Surrogate-model predictions

We ran ML-predicted HSE06 on a complex of fluorine at an oxygen site and a Mn_i interstitial in monoclinic HfO2 in P21/c and found that its reaction energy gain for F_O(+1) + Mn_i(+1) → F_O–Mn_i(+2) is -0.14 eV. We ran surrogate HSE06 on interstitial Fe beside a H_Si substitution in 4H-SiC and found that its binding energy (positive if they attract) (H_Si(-1) + Fe_i(+2) → H_Si–Fe_i(+1)) is 3.6 eV. When Mg at a site normally held by Al as a nearest neighbour of the Mg-on-Al substitution in θ-Al2O3 is calculated with ML-HSE06, the binding energy (Fermi level at mid-gap) is -0.52 eV. When the Bi_Si-Na_i complex in silicon is calculated with surrogate HSE06, the binding energy (positive if they attract) (between neutral defects) is 0.18 eV. We ran estimated HSE06 on O at a N site next to a K interstitial in wurtzite AlN and found that its binding energy of the pair in charge state 0 is 1.43 eV.